Rough figures, taken from calculations and perturbed at random.

For magnesium substituting for hafnium next to magnesium substituting for hafnium in o-hafnium(IV) oxide (Pca2₁, no. 29) (remark: Mg_Hf–Mg_Hf(-4) may not be converged), the pair binding energy for Fermi level at the conduction band minimum (> 0 is attractive) at the approximate HSE level of theory is about -1.11 eV.
Applied to Sc on Hf's site next to W on Hf's site in monoclinic HfO2 (P21/c), approximate HSE gives the pair binding energy for Fermi level in the middle of the gap (> 0 is attractive) as 0.92 eV.
The approximate PBE0 value of the pair binding energy for Sn(Zn)⁺² + Vac(Zn)⁻² -> (Sn(Zn)–Vac(Zn))⁰ (> 0 is attractive) for a zinc vacancy defect next to tin substituting for zinc in wurtzite zinc monoxide is 2.32 eV.
The pair binding energy for Fermi level at the valence band maximum (> 0 is attractive) that approximate HSE assigns to an aluminum-vacancy complex in diamond cubic elemental silicon is about 1.66 eV.
With approximate HSE, the pair binding energy for Fermi level at the conduction band minimum (> 0 is attractive) for P on Si's site next to P on Si's site in Si2N2O (Cmc21) (remark: some electrons of P_Si–P_Si(-4) may be the host's own; P_Si–P_Si(-4) may not be converged; some electrons of P_Si(-3) may be the host's own) is about -1.28 eV.
We report the approximate HSE pair binding energy for Lu(Hf)⁺¹ + Y(Hf)⁺¹ -> (Lu(Hf)–Y(Hf))⁺² (> 0 is attractive) for yttrium substituting for hafnium next to lutetium substituting for hafnium in monoclinic hafnium(IV) oxide (remark: the host may rearrange around Lu_Hf–Y_Hf(+2); the host may rearrange around Y_Hf(+1)) as 1.19 eV.
For a system consisting of a zinc vacancy defect next to sulfur substituting for oxygen in wurtzite zinc monoxide (remark: S_O–v_Zn(+4) can rearrange into a lower defect; S_O–v_Zn(+4) may not be converged; S_O–v_Zn can rearrange into a lower defect; the host may rearrange around S_O(+2)), the approximate HSE pair binding energy for Fermi level at the valence band maximum (> 0 is attractive) is about 5.91 eV.
Property: pair binding energy for Cl(O)⁺¹ + N(O)⁺¹ -> (Cl(O)–N(O))⁺² (> 0 is attractive); system: nitrogen substituting for oxygen next to chlorine substituting for oxygen in monoclinic zirconium(IV) oxide (P2₁/c, no. 14) (remark: the host may rearrange around Cl_O–N_O(+2)); approximate r²SCAN value: about 0.2 eV.
Using approximate PBE0, we find that the pair binding energy for P(Si)⁺¹ + Vac(Si)⁻² -> (P(Si)–Vac(Si))⁻¹ (> 0 is attractive) for a silicon vacancy defect next to phosphorus substituting for silicon in beta-trisilicon tetranitride (remark: the host may rearrange around P_Si–v_Si(-1); P_Si–v_Si can rearrange into a lower defect; v_Si can rearrange into a lower defect) is 1.9 eV.
Next is a native oxygen interstitial next to tin substituting for silicon in α-quartz silicon(IV) oxide (P3₂21, no. 154), where approximate r²SCAN puts the pair binding energy for Sn(Si)⁰ + Oᵢ⁰ -> (Sn(Si)–Oᵢ)⁰ (> 0 is attractive) at 0.1 eV.
[approximate r²SCAN] The pair binding energy for Hf(Zr)⁰ + Vac(O)⁺¹ -> (Hf(Zr)–Vac(O))⁺¹ (> 0 is attractive) for an oxygen vacancy defect next to hafnium substituting for zirconium in monoclinic zirconium(IV) oxide (P2₁/c, no. 14) is 0.30 eV.
With the approximate HSE functional, the pair binding energy for Fermi level at the valence band maximum (> 0 is attractive) for a substitutional phosphorus dopant next to a substitutional germanium dopant in carbon (Fd3̄m, no. 227) works out to -1.66 eV.
In the approximate HSE description of B on C's site next to Ga on Si's site in 4H-SiC (P63mc), the pair binding energy for Fermi level in the middle of the gap (> 0 is attractive) is -0.6 eV.
Method: approximate r²SCAN; property: pair binding energy for Sn(In)⁺¹ + Oᵢ⁰ -> (Sn(In)–Oᵢ)⁺¹ (> 0 is attractive); structure: a native oxygen interstitial next to tin substituting for indium in indium gallium zinc oxide (P2/m, no. 10, ordered alloy phase); value: 0.21 eV.
